Rough figures, taken from calculations and perturbed at random

| formula | symmetry | system | method | remark | ε(+2/+1) above the valence band maximum [eV] |
|---|---|---|---|---|---|
| monoclinic HfO2 | P21/c | La on Hf's site next to Ta on Hf's site | approximate HSE06 | the host may rearrange around La_Hf–Ta_Hf(+2) | 0.63 |